- Pd5PtBi2 [Pbam]: ML-r2SCAN formation enthalpy -0.2 eV/atom
- BaZrCd4 [R3c]: ML-r2SCAN formation enthalpy -0.2 eV/atom